Surrogate-model predictions

According to surrogate r2SCAN+rVV10, monoclinic tantalum ditelluride (20-1) on top of hexagonal SrPd5(0001) has a W_sep of 1.7 J/m2.
According to surrogate r2SCAN+rVV10, P6/mmm LaZn5(0001) on Pbcn Mo2C(010) has a W_sep of 3.38 J/m2.
At the surrogate r2SCAN+rVV10 level, L12 NbIr3(111) on top of fcc platinum(100) shows a W_sep of 5.06 J/m2.
At the surrogate r2SCAN+rVV10 level, P63/mmc GaS(0001) on P63/mmc Na3Sb(0001) shows a W_sep of 0.35 J/m2.
According to surrogate r2SCAN+rVV10, half-Heusler ZrCoBi(110) on top of cubic strontium sulfide (100) has a W_sep of 0.9 J/m2.
At the surrogate r2SCAN+rVV10 level, titanium(0001) on a monoclinic tungsten trioxide-type tungsten trioxide (−101) substrate (remark: this method failed a lab check: a work of adhesion's change between two substrates) shows a W_sep of 2.57 J/m2.
According to surrogate r2SCAN+rVV10, bcc niobium(110) on top of trigonal Rb2PtC2(10-10) (remark: this method failed a lab check: work of separation) has a W_sep of 0.38 J/m2.
According to surrogate r2SCAN+rVV10, P4/mmm TaRu(101) on P4/mbm Hf3Ge2(110) has a W_sep of 4.24 J/m2.
According to surrogate r2SCAN+rVV10, hexagonal aluminum diboride (10-12) on top of trigonal zirconium disulfide (0001) (remark: this method failed a lab check: work of separation) has a W_sep of 0.63 J/m2.
At the surrogate r2SCAN+rVV10 level, tetragonal potassium tetrachloropalladate(II) (001) on top of tetragonal Ca4As2O(001) shows a W_sep of 0.66 J/m2.
At the surrogate r2SCAN+rVV10 level, orthorhombic yttrium monosilicide (010) on top of cubic gallium phosphide (110) (remark: this method failed a lab check: work of separation) shows a W_sep of 1.52 J/m2.
At the surrogate r2SCAN+rVV10 level, cubic zirconium nitride (100) on top of hexagonal tantalum disilicide (0001) shows a W_sep of 2.45 J/m2.
According to surrogate r2SCAN+rVV10, CsCl-type SmRh(111) on top of rhombohedral alumina(0001) (remark: this method failed a lab check: work of separation) has a W_sep of 2.88 J/m2.
At the surrogate r2SCAN+rVV10 level, cubic TbHg(111) on top of bcc sodium(110) shows a W_sep of 0.96 J/m2.
At the surrogate r2SCAN+rVV10 level, hexagonal titanium(10-10) on top of monoclinic aluminum niobate (20-1) (remark: this method failed a lab check: work of separation) shows a W_sep of 2.52 J/m2.
At the surrogate r2SCAN+rVV10 level, lithium(110) on an alumina(100) (β-gallia type) substrate (remark: this method failed a lab check: a work of adhesion's change between two substrates) shows a W_sep of 0.9 J/m2.
According to surrogate r2SCAN+rVV10, P4/mbm Mo3B2(110) on Immm V3B4(001) has a W_sep of 6.04 J/m2.
At the surrogate r2SCAN+rVV10 level, α-GaGeTe(0001) on top of trigonal praseodymium oxysulfide (0001) shows a W_sep of 0.42 J/m2.
At the surrogate r2SCAN+rVV10 level, rhodium(111) on a W-terminated CuAl2-type ditungsten boride (001) substrate (remark: this method has passed no lab check, and failed one on pairs that react) shows a W_sep of 6.26 J/m2.
According to surrogate r2SCAN+rVV10, Cmcm HfTe5(010) on I-42d CuPN2(100) (remark: this method failed a lab check: work of separation) has a W_sep of 0.47 J/m2.
At the surrogate r2SCAN+rVV10 level, tetragonal tetrapalladium sulfide (100) on top of hexagonal ruthenium(0001) shows a W_sep of 3.83 J/m2.
At the surrogate r2SCAN+rVV10 level, hexagonal niobium nitride (10-11) on top of tetragonal barium peroxide (001) (remark: this method failed a lab check: work of separation) shows a W_sep of 5.6 J/m2.
According to surrogate r2SCAN+rVV10, monoclinic yttrium tantalate (001) on top of orthorhombic osmium diphosphide (101) has a W_sep of 1.02 J/m2.
At the surrogate r2SCAN+rVV10 level, Fm-3m NiSi2(111) on P21/c MoO2(100) shows a W_sep of 1.63 J/m2.